The ML-estimated electron effective mass of RbSe is roughly 0.43 m₀.